Machine-learning estimates, not calculations

1. hexagonal Co (10-11)/InGaAs2 (100) [zincblende (110)]: ML-estimated r2SCAN+rVV10 (remark: this method failed a lab check: work of separation) interfacial work of separation 2.17 J/m^2
2. V3Si (110)/Mo5Si3 (100): ML-estimated r2SCAN+rVV10 interfacial work of separation 5.46 J/m^2
3. P6/mmm YbSi2(11-20) on Fm-3m ZrC(100): ML-estimated r2SCAN+rVV10 interfacial work of separation 1.66 J/m^2
4. ZrTe (10-11)/Pd7Se4 (010): ML-estimated r2SCAN+rVV10 interfacial work of separation 2.76 J/m^2
5. I4/m Zr5Te4(100) on Pnma Ir2Si(001): ML-estimated r2SCAN+rVV10 interfacial work of separation 1.69 J/m^2
6. Fm-3m VN(100) on Cmcm ScGe2(021): ML-estimated r2SCAN+rVV10 interfacial work of separation 1.3 J/m^2
7. Ca (111) coating on rhombohedral MoB2-structured MoB2 (10−14): ML-estimated r2SCAN+rVV10 (remark: this method has passed no lab check, and failed one on pairs that react) interfacial work of separation 2.51 J/m^2
8. Fm-3m Rh2P(100) on I-4 Ni3P(100): ML-estimated r2SCAN+rVV10 interfacial work of separation 4.13 J/m^2